Ba2SrAg3 (space group P-3m1)
functional: ML-r²SCAN
states at the Fermi level: 0.86 per eV per atom

monoclinic Al3Ga2IrNb9Sb (space group Cm)
functional: ML-r²SCAN
states at the Fermi level: 0.489 per eV per atom

rhombohedral Cu2IrSc4 (space group R-3m)
functional: ML-r²SCAN
states at the Fermi level: 0.653 per eV per atom

hexagonal GaMg5Rh6 (space group P-62m)
functional: ML-r²SCAN
states at the Fermi level: 0.414 per eV per atom

triclinic ScYZn3 (space group P-1)
functional: ML-r²SCAN
states at the Fermi level: 0.606 per eV per atom

hexagonal MgSnTiZr (space group P-6m2)
functional: ML-r²SCAN
states at the Fermi level: 0.521 per eV per atom

trigonal Ga6Hf10N (space group P-31m)
functional: ML-r²SCAN
states at the Fermi level: 0.700 per eV per atom

triclinic C4MgSiSrTa5 (space group P1)
functional: ML-r²SCAN
states at the Fermi level: 0.333 per eV per atom

monoclinic B2LuO6Sr (space group C2/c)
functional: ML-r²SCAN
states at the Fermi level: 0.322 per eV per atom

La2In8Sn (space group C2/m)
functional: ML-r²SCAN
states at the Fermi level: 0.462 per eV per atom

orthorhombic Ba3IrMg (space group Pmmn)
functional: ML-r²SCAN
states at the Fermi level: 0.79 per eV per atom

Y3Au4 (space group Cmcm)
functional: ML-r²SCAN
states at the Fermi level: 0.567 per eV per atom

ScPd6Cu (space group P4/mmm)
functional: ML-r²SCAN
states at the Fermi level: 0.92 per eV per atom

tetragonal Bi2Li4O15Sr2Ta3 (space group I4/mmm)
functional: ML-r²SCAN
states at the Fermi level: 0.096 per eV per atom

tetragonal GaHfMg2 (space group P4/mmm)
functional: ML-r²SCAN
states at the Fermi level: 0.395 per eV per atom

Cu2InSiTe4 (space group Fmm2)
functional: ML-r2SCAN+rVV10
states at the Fermi level: 0.206 per eV per atom

tetragonal AlGe4Mn5 (space group P4/mmm)
functional: ML-r²SCAN
states at the Fermi level: 0.469 per eV per atom

tetragonal AlNbTa2 (space group P4/mmm)
functional: ML-r²SCAN
states at the Fermi level: 0.499 per eV per atom

orthorhombic Pd2Pt5Te3 (space group Cmc21)
functional: ML-r²SCAN
states at the Fermi level: 0.520 per eV per atom

Sb3Te2 (space group R32)
functional: ML-r²SCAN
states at the Fermi level: 0.473 per eV per atom

orthorhombic Fe10Ge7ScV (space group Imm2)
functional: ML-r²SCAN
states at the Fermi level: 0.363 per eV per atom

monoclinic Cu2Ge4La3 (space group C2/m)
functional: ML-r²SCAN
states at the Fermi level: 0.437 per eV per atom

tetragonal Ga4IrRh (space group I41/amd)
functional: ML-r²SCAN
states at the Fermi level: 0.455 per eV per atom

Cu2Si3 (space group P63/mmc)
functional: ML-r²SCAN
states at the Fermi level: 0.257 per eV per atom

orthorhombic FeGeReTa (space group Imm2)
functional: ML-r²SCAN
states at the Fermi level: 0.216 per eV per atom

MgAg3Y2 (space group P63/mmc)
functional: ML-r²SCAN
states at the Fermi level: 0.699 per eV per atom

cubic HfIrMgRu (space group F-43m)
functional: ML-r²SCAN
states at the Fermi level: 0.557 per eV per atom

orthorhombic Ga3Rh16Sb9Ti6 (space group Cmc21)
functional: ML-r²SCAN
states at the Fermi level: 0.380 per eV per atom

orthorhombic Al5Ge6Ni3Th (space group Pmc21)
functional: ML-r²SCAN
states at the Fermi level: 0.278 per eV per atom

monoclinic Ni2PdRh2 (space group C2/m)
functional: ML-r²SCAN
states at the Fermi level: 1.06 per eV per atom

trigonal Ge2La3Ni4Pt5Rh (space group P3m1)
functional: ML-r²SCAN
states at the Fermi level: 0.526 per eV per atom

Fe3Cu12Ni3Pd2O26 (space group C2/m)
functional: ML-r2SCAN+U
states at the Fermi level: 0.162 per eV per atom